Learned estimates of DFT results

ML-r2SCAN+rVV10 run on ML GaS/1T-TaSe2 finished: unrelaxed work of separation = 0.26 J/m²